About these data: all values are estimated by a machine-learned model of the named method and are neither calculated nor measured. Some random noise has been added.

With the ML-estimated HSE06 functional, the pair binding energy for an interstitial N atom immediately neighbouring the Ni_Mg substitutional defect in rock-salt MgO (remark: all defects neutral) works out to 5.02 eV.
For the interface between Au(001) and ScB2(10-11) (aluminium diboride structure) containing a sheet density of 5.7e14 F atoms per cm² (remark: not checked against measurements), the ML-estimated r2SCAN work of separation is 0.56 J/m².
Note on a single Cl interstitial at the Si(001) face beneath a layer of NbB (remark: an idealized interface): interface segregation energy (lowest-energy interface site minus semiconductor bulk site) with ML-estimated r2SCAN is -3.6 eV.
In ML-estimated r2SCAN, the segregation energy associated with the Ni interstitial at the SiGe(110) face beneath a layer of WSi2 (MoSi2 type) (remark: an idealized interface) is -1.2 eV.
ML-estimated r2SCAN+rVV10 relaxed work of separation (cost per unit area of detaching the film, with the impurity on the more favourable face) for a film of Ir(111) on ReB2(10-10) (rhenium diboride structure) with S at a dose of 1.0e15 cm^-2 at the interface (remark: this method has passed no lab check, and failed one on pairs that react): 1.8 J/m².
What does ML-estimated r2SCAN+rVV10 give for the relaxed work of adhesion of Co(0001)/orthorhombic perovskite-type LaScO3(100) with 0.43 ML of H between film and substrate (remark: this method failed a lab check: a work of adhesion's change between two substrates)? 1.05 J/m2.
With ML-estimated r2SCAN+rVV10, the relaxed interfacial work of separation for AlF3(01-12) (rhombohedral trifluoride structure) coated with TiAl(101), with Ti at a coverage of 1/2 ML at the boundary (remark: this method failed a lab check: a work of adhesion's change between two substrates) is 1.18 J/m².
Here the separation energy per unit area (after relaxation, impurity kept on the side that minimizes the energy) for TiN(001) deposited over N at 0.60 monolayer coverage on TaN(10-10) (tungsten carbide structure) (remark: not checked against measurements) is given by ML-estimated r2SCAN as 0.05 J/m2.
The table lists the ML-estimated r2SCAN segregation energy (final minus initial energy as the dopant leaves the semiconductor interior for the best interface site) for substitutional Al on the Si site in the interfacial region of amorphous Ho2Si2O7/Si(001) (remark: an idealized interface; a learned potential made the glass) as about -0.4 eV.
Going by ML-estimated HSE06, the trapping energy (energy released when the neutral cluster binds one more neutral interstitial) for a vacancy with one Se on neighbouring lattice sites in Ge (Fd-3m) with an interstitial Zn atom attached should be about 4.2 eV.
The relaxed work of adhesion for In(101) in contact with TiSi-ended Mn5Si3-type Ti5Si3(10-11) across an interface containing B at an areal density of 5.7 nm^-2 (remark: this method has passed no lab check, and failed one on pairs that react), according to ML-estimated r2SCAN+rVV10, is 1.8 J/m².
For a system consisting of the nearest-neighbour pair of interstitial Ta and the N interstitial in polar orthorhombic HfO2, the ML-estimated HSE06 neutral binding energy (referenced to the two isolated neutral defects, positive if pairing is favoured) is about 5.4 eV.
Evaluating the relaxed work of separation for Ru(0001) on IrSi(011) (MnP structure) with 9.0 O atoms per square nanometre where the two meet (remark: not checked against measurements) with ML-estimated r2SCAN gives 0.9 J/m2.
What does ML-estimated r2SCAN+rVV10 give for the work of separation (relaxed, with the impurity staying on whichever surface gives the lower energy) of Pd(111) bonded to Ti-ended aluminium diboride-type TiB2(0001) with Mn at a coverage of 0.44 ML in between (remark: this method has passed no lab check, and failed one on pairs that react)? about 5.20 J/m2.
Question: For H occupying one C site as a nearest neighbour of Sc at a site normally held by Si in 4H-SiC, what is the neutral-state binding energy in ML-estimated HSE06? Answer: 2.5 eV.
